crystal & space group & case & functional & result \\
\hline
AgCs$_3$F$_6$ & Fm$\bar{3}$m & - & ML-r2SCAN + SOC & r2SCAN band gap with spin-orbit coupling 1.42 eV \\
Ca$_3$Dy$_2$HfBe$_2$SnO$_{12}$ & P2$_1$ & temperature: 300 K & ML-r²SCAN & τ$_{median}$ of heat-conducting phonons 8.1 ps \\
ordered Ba$_{0.5}$Sr$_{0.5}$Eu$_3$F$_6$ & P$\bar{1}$ & - & ML-r2SCAN+rVV10 & mass per unit volume 6.18 g/cm3 \\
Ca2Ni4PtAs3 & P-4m2 & - & ML-r²SCAN & elastic constant C$_{33}$ 176 GPa \\
SrN$_2$O$_6$(100) deposited on Rb$_2$PtS$_2$(001), fit 3 & - & - & ML-r2SCAN+rVV10 & dipole potential step across the interface 2.29 eV \\
Ca4CoMn2O9 & P-1 & - & ML-r2SCAN+U & m$_h$* (DOS) 5.8 m₀ \\
Ca$_{10}$Mg$_3$Cr$_2$Ni & I$\bar{4}$ & - & ML-r²SCAN & elastic constant C$_{44}$ 15.1 GPa \\
Li4Ge2Te2Se3S9 & P-1 & - & ML-r²SCAN & electron density-of-states effective mass 1.85 m₀ \\